A fitted model's guesses:

We ran ML-r²SCAN on monoclinic HO2Y and found that its ωLO,max is 3710 cm⁻¹.

We ran ML-r²SCAN on monoclinic LiO12P4Tm in No. 15 and found that its ωLO,max is 1359 cm⁻¹.